crystal, symmetry, case, method, remark, E(0/1-) - E_VBM [eV]
lithium hexafluoroarsenate (LiAsF6), R-3, C_As, ML-hybrid DFT (HSE06), further charges may be stable, 2.99
CaAg2S2, P1, Ag vacancy, ML-r²SCAN with HSE06 band edges, further charges may be stable, 0.04
C17H19MnO2, P-1, Li on Mn's site, ML-r²SCAN with HSE06 band edges, further charges may be stable, 2.16
AlCrBiSe4, P312, H_i, ML-r²SCAN with HSE06 band edges, further charges may be stable, 0.53
RbKSeS, P3m1, I_S, ML-hybrid DFT (HSE06), further charges may be stable, 1.18
molybdenum sulfide selenide (MoSeS), P63mc, V_Mo, ML-r²SCAN+rVV10 with HSE06 band edges, further charges may be stable, 0.42
barium fluoride (BaF2), Pnma, S_F, ML-r²SCAN with HSE06 band edges, further charges may be stable, 4.34
lead sulfide (PbS), Fm-3m, Pb_S, ML-hybrid DFT (HSE06), further charges may be stable, 0.52
Ga2Cu2Ag2TeS4, C2, V_Ag, ML-hybrid DFT (HSE06), further charges may be stable, 0.05
Tl6PoTe2S4O2, I41md, Te vacancy, ML-hybrid DFT (HSE06), further charges may be stable, 0.62
AgGaOSe, Cc, Fe_Ga, ML-hybrid DFT (HSE06), further charges may be stable, 0.82
platinum diphosphide (PtP2), Pa-3, V_Pt, ML-hybrid DFT (HSE06), further charges may be stable, 0.53
AgInSeS, Cc, Ag_S, ML-DD-RSH-CAM, further charges may be stable, 1.63
NbSe2Cl2, P-1, O_Cl, ML-r²SCAN+rVV10 with HSE06 band edges, further charges may be stable, 1.17
beta-silver aluminate, -, Zn_Al, ML-hybrid DFT (HSE06), further charges may be stable, 0.74
ordered AlSb0.125As0.875, F-43m, Sn_As, ML-r²SCAN with HSE06 band edges, further charges may be stable, 0.63
AgZn2InTe4, I-42m, N on Te's site, ML-DD-RSH-CAM, further charges may be stable, 0.04
K2ZnSi2O6, C2221, Si_K, ML-hybrid DFT (HSE06), further charges may be stable, 4.73
cubic double perovskite strontium magnesium tungstate, -, Sr_W, ML-r²SCAN with HSE06 band edges, further charges may be stable, 1.34
AgGa3As2Se2, P-4m2, vanadium dopant on a Se site, ML-r²SCAN with HSE06 band edges, further charges may be stable, 0.78
MgSnO2F2, Pmmm, O vacancy, ML-hybrid DFT (HSE06), further charges may be stable, 4.29
barium sulfate (BaSO4), Pnma, Na_Ba, ML-hybrid DFT (HSE06), further charges may be stable, 0.61
Mg6Si4C4O7, P-3m1, V_O, ML-r²SCAN with HSE06 band edges, further charges may be stable, 2.90
magnesium selenide (MgSe), Fm-3m, Ag_Mg, ML-hybrid DFT (HSE06), further charges may be stable, 0.70